BP(110) with an YIr overlayer | ML-r²SCAN with HSE06 band edges (remark: this method failed a lab check) | electron barrier 1.26 eV
6H-SiC(0001) with a W overlayer | ML-r²SCAN with HSE06 band edges (remark: this method failed a lab check) | electron barrier 0.97 eV
In₂AsP(001) with a Ni₃B overlayer | ML-r²SCAN with HSE06 band edges (remark: this method failed a lab check) | electron barrier 0.05 eV
Ge(100) with a LaSi₂ overlayer | ML-r²SCAN with HSE06 band edges (remark: this method failed a lab check) | electron barrier 0.39 eV